Estimated by a model fitted to DFT

formula; space group; case; theory; remark; result
C1 Si1; F-43m, No. 216; vanadium hopping between interstitial positions, 3C, +1 charge state; surrogate r2SCAN meta-GGA; -; migration barrier 2.86 eV
rutile SnO2; P4_2/mnm, No. 136; N_{O}-La_{Sn} pair; ML-predicted HSE06 hybrid DFT; shallow levels aren't counted; (3+/4+) level relative to the valence band maximum 1.03 eV
2H-MoS2; P63/mmc; K on Mo's site next to a vacancy of Mo; estimated HSE06 hybrid DFT; -; binding energy ((K_{Mo}-Vac_{Mo})′′′ from K_{Mo}′′ + Vac_{Mo}′, energy released on pairing) 2.05 eV
β-Si3N4; -; Sn_{Si}-Al_{Si} pair; ML-predicted HSE06 hybrid DFT; shallow levels aren't counted; (-/0) level's depth below the conduction band minimum 5.1 eV
diamond cubic Si; Fd-3m, No. 227; Cu_{i}-Au_{Si} pair; ML-estimated HSE06 hybrid DFT; -; binding energy (Fermi energy at mid-gap, energy released on pairing) 0.76 eV
α-Al2O3; -; Fe_{i}-Cl_{O} pair; ML-predicted HSE06 hybrid DFT; -; binding energy ((Cl_{O}-Fe_{i})′ from Cl_{O}′ + Fe_{i}^×, energy released on pairing) 0.78 eV
O3 Sr1 Ti1; I4/mcm, No. 140; migration of the N_{O}–Vac_{O} pair, tetragonal, -1 charge state; ML-estimated r2SCAN meta-GGA; -; migration barrier 2.34 eV
β-Ga2O3; -; Mo_{Ga}-F_{O} pair; ML-predicted HSE06 hybrid DFT; shallow levels aren't counted; (2+/3+) level relative to the valence band maximum 1.62 eV
cubic BAs; F-43m; Al on B's site next to Ca on B's site; ML-estimated HSE06 hybrid DFT; -; binding energy (neutral pair from neutral constituents, energy released on pairing) 0.1 eV
N2 O1 Si2; Cmc2_1, No. 36; cobalt hopping between interstitial positions, orthorhombic, -1 charge state; ML-predicted r2SCAN meta-GGA; -; migration barrier 0.49 eV
monoclinic HfO2; -; N_{i}-Cr_{i} pair; ML-predicted HSE06 hybrid DFT; -; binding energy (Fermi energy at the conduction band edge, energy released on pairing) -0.31 eV
zinc-blende GaAs; F-43m, No. 216; Lu_{Ga}-C_{As} pair; estimated HSE06 hybrid DFT; -; binding energy ((C_{As}-Lu_{Ga})′ from C_{As}′ + Lu_{Ga}^×, energy released on pairing) 0.25 eV
ceria (CeO2); Fm-3m, No. 225; Ti_{Ce}-P_{Ce} pair; surrogate HSE06 hybrid DFT; -; binding energy (Fermi energy at mid-gap, energy released on pairing) 0.65 eV
wurtzite ZnO; P63mc; Cu on Zn's site next to Sb on Zn's site; ML-predicted HSE06 hybrid DFT; shallow levels aren't counted; (2+/3+) level relative to the valence band maximum 1.27 eV
h-BN; -; Zn at the B position paired with Mo at the B position; estimated HSE06 hybrid DFT; shallow levels aren't counted; (0/+) level relative to the valence band maximum 1.97 eV
O2 Zr1; P2_1/c, No. 14; ruthenium hopping between interstitial positions, monoclinic, +3 charge state; ML-estimated r2SCAN meta-GGA; -; migration barrier 3.06 eV